These calculated values have been blurred a little, so none is exact

{"compound": "monoclinic HfO2", "system": "Ti_Hf substitution paired with a lithium interstitial", "method": "approximate HSE06", "neutral complex dissociation energy [eV]": 2.61}